## Zr4Ru3Ir in Pmmm
ML-r2SCAN results
daylight transmission at 10 nm thickness: 24.6 %

## La3Y9Te3WC in Cmcm
ML-r2SCAN results
daylight transmission at 10 nm thickness: 34.8 %

## SrLaAu2 in P63/mmc
ML-r2SCAN results
daylight transmission at 10 nm thickness: 48.7 %

## Ba8Al10In9Ga in Cm
ML-r2SCAN results
daylight transmission at 10 nm thickness: 18.1 %

## MgPtGa2 in Cmcm
ML-r2SCAN results
daylight transmission at 10 nm thickness: 29.3 %

## Sr2RuPt3Ge4 in P-4m2
ML-r2SCAN results
daylight transmission at 10 nm thickness: 29.6 %

## Ti3Zr2Pt2 in R-3m
ML-r2SCAN results
daylight transmission at 10 nm thickness: 20.9 %

## Ba5BiSi6 in C2/m
ML-r²SCAN+rVV10 results
daylight transmission at 10 nm thickness: 37.4 %

## Au2PtSn in Pmmn
ML-r2SCAN results
daylight transmission at 10 nm thickness: 27.3 %

## Ga12IrPt4Rh7 in P-43m
ML-r2SCAN results
daylight transmission at 10 nm thickness: 29.9 %

## Ba3Ta8Tl2Zn4Ga in Fm-3m
ML-r2SCAN results
daylight transmission at 10 nm thickness: 23.2 %

## Zr2PtCu3Ga4 in P-4m2
ML-r2SCAN results
daylight transmission at 10 nm thickness: 27.4 %

## NiRuRh2 in P4/mmm
ML-r2SCAN results
daylight transmission at 10 nm thickness: 9.4 %

## KMnUS3 in Cmcm
ML-r2SCAN results
daylight transmission at 10 nm thickness: 73.3 %

## MnPt12Cu3 in P4/mmm
ML-r2SCAN results
daylight transmission at 10 nm thickness: 19.4 %

## NiSbIn4 in C2/m
ML-r2SCAN results
daylight transmission at 10 nm thickness: 15.1 %

## Ba2Zr6Ga2PdPt3 in Pnma
ML-r2SCAN results
daylight transmission at 10 nm thickness: 26.1 %

## LaAu2Ge2 in I4/mmm
ML-r2SCAN results
daylight transmission at 10 nm thickness: 23.7 %

## Hf14Ru9Rh13 in Im-3m
ML-r2SCAN results
daylight transmission at 10 nm thickness: 24.3 %

## Pb3SnS4 in Pm-3m
ML-r²SCAN+rVV10 results
daylight transmission at 10 nm thickness: 23.0 %

## Co2Mo5Ru5Rh3 in Cmcm
ML-r2SCAN results
daylight transmission at 10 nm thickness: 8.30 %

## Y2Mg5Zn4 in Fmmm
ML-r2SCAN results
daylight transmission at 10 nm thickness: 22.8 %

## BaNiRhGe2 in C2/m
ML-r2SCAN results
daylight transmission at 10 nm thickness: 36.3 %

## Ca3Pd2Pb4 in C2/m
ML-r2SCAN results
daylight transmission at 10 nm thickness: 27.4 %